Predictions of a model fitted to DFT:

Q: What does an ML model of a dielectric-dependent hybrid with spin–orbit coupling give for Sr₀.₅Ba₀.₅ZrO₃/Sr₀.₅Ba₀.₅HfO₃ (substrate: SrZr₀.₂₅Sn₀.₇₅O₃(001)) (remark: this method failed a lab check)?
A: The band offset CBM(Ba₀.₅Sr₀.₅HfO₃) − CBM(Ba₀.₅Sr₀.₅ZrO₃) is 0.46 eV.

Task: estimate the ML model of a dielectric-dependent hybrid with spin–orbit coupling result for SrSnO3/SrZrO3 on LaInO3(001) (remark: this method failed a lab check).
Answer: band offset CBM(SrZrO₃) − CBM(SrSnO₃) 2.01 eV

Q: What does an ML model of a dielectric-dependent hybrid with spin–orbit coupling give for BaHf0.5Ti0.5O3/NaSbO3 on BaSnO3(001) (remark: this method failed a lab check)?
A: The band offset CBM(NaSbO₃) − CBM(BaHf₀.₅Ti₀.₅O₃) is -2.11 eV.

Task: estimate the ML model of a dielectric-dependent hybrid with spin–orbit coupling result for BiGaO3/YInO3 on LSAT(001) (remark: this method failed a lab check).
Answer: band offset CBM(YInO₃) − CBM(BiGaO₃) 0.92 eV

Task: estimate the ML model of a dielectric-dependent hybrid with spin–orbit coupling result for KSb₀.₅Ta₀.₅O₃/Pb₀.₅Sr₀.₅TiO₃ (substrate: SrTiO₃(001)) (remark: this method failed a lab check).
Answer: band offset CBM(Sr₀.₅Pb₀.₅TiO₃) − CBM(KTa₀.₅Sb₀.₅O₃) -1.24 eV

Task: estimate the ML model of a dielectric-dependent hybrid with spin–orbit coupling result for β-AlGaO3/β-Ga2O3 on β-Al1.25In0.5Ga0.25O3(010) (remark: this method failed a lab check).
Answer: band offset CBM(β-Ga₂O₃) − CBM(β-AlGaO₃) -1.06 eV

Q: What does an ML model of a dielectric-dependent hybrid with spin–orbit coupling give for BaTiO₃/NaSbO₃ (substrate: KSbO₃(001)) (remark: this method failed a lab check)?
A: The band offset CBM(NaSbO₃) − CBM(BaTiO₃) is -1.00 eV.

Task: estimate the ML model of a dielectric-dependent hybrid with spin–orbit coupling result for β-Al₁.₂₅In₀.₅Ga₀.₂₅O₃/β-In₀.₂₅Al₀.₇₅GaO₃ (substrate: β-Ga₂O₃(001)) (remark: this method failed a lab check).
Answer: band offset CBM(β-Al₀.₇₅In₀.₂₅GaO₃) − CBM(β-Al₁.₂₅In₀.₅Ga₀.₂₅O₃) 0.00 eV

Q: What does an ML model of a dielectric-dependent hybrid with spin–orbit coupling give for NaSb₀.₇₅Ta₀.₂₅O₃/Pb₀.₅Ba₀.₅HfO₃ (substrate: La₀.₅Y₀.₅ScO₃(001)) (remark: this method failed a lab check)?
A: The band offset CBM(Ba₀.₅Pb₀.₅HfO₃) − CBM(NaTa₀.₂₅Sb₀.₇₅O₃) is 1.39 eV.

Task: estimate the ML model of a dielectric-dependent hybrid with spin–orbit coupling result for β-Ga2O3/β-Al1.5In0.5O3 on β-Al0.5Ga1.5O3(−201) (remark: this method failed a lab check).
Answer: band offset CBM(β-Al₁.₅In₀.₅O₃) − CBM(β-Ga₂O₃) 0.96 eV

Q: What does an ML model of a dielectric-dependent hybrid with spin–orbit coupling give for BaTiO₃/NaSbO₃ (substrate: La₀.₅Y₀.₅ScO₃(001)) (remark: this method failed a lab check)?
A: The band offset CBM(NaSbO₃) − CBM(BaTiO₃) is -1.11 eV.

Q: What does an ML model of a dielectric-dependent hybrid with spin–orbit coupling give for Bi₀.₅La₀.₅ScO₃/SrSn₀.₇₅Hf₀.₂₅O₃ (substrate: KNbO₃(001)) (remark: this method failed a lab check)?
A: The band offset CBM(SrHf₀.₂₅Sn₀.₇₅O₃) − CBM(La₀.₅Bi₀.₅ScO₃) is 0.14 eV.

Q: What does an ML model of a dielectric-dependent hybrid with spin–orbit coupling give for SrTi₀.₂₅Sn₀.₇₅O₃/Ca₀.₅Ba₀.₅HfO₃ (substrate: SrTiO₃(001)) (remark: this method failed a lab check)?
A: The band offset CBM(Ba₀.₅Ca₀.₅HfO₃) − CBM(SrSn₀.₇₅Ti₀.₂₅O₃) is 0.62 eV.

Q: What does an ML model of a dielectric-dependent hybrid with spin–orbit coupling give for SrZr0.25Ti0.75O3/BiGaO3 on KTa0.5Nb0.5O3(001) (remark: this method failed a lab check)?
A: The band offset CBM(BiGaO₃) − CBM(SrZr₀.₂₅Ti₀.₇₅O₃) is 0.31 eV.

Q: What does an ML model of a dielectric-dependent hybrid with spin–orbit coupling give for PbSnO3/KNbO3 on LaYO3(001) (remark: this method failed a lab check)?
A: The band offset CBM(KNbO₃) − CBM(PbSnO₃) is -0.47 eV.

Q: What does an ML model of a dielectric-dependent hybrid with spin–orbit coupling give for PbTi₀.₇₅Zr₀.₂₅O₃/Sr₀.₅Ba₀.₅TiO₃ (substrate: BaTiO₃(001)) (remark: this method failed a lab check)?
A: The band offset CBM(Ba₀.₅Sr₀.₅TiO₃) − CBM(PbZr₀.₂₅Ti₀.₇₅O₃) is 0.07 eV.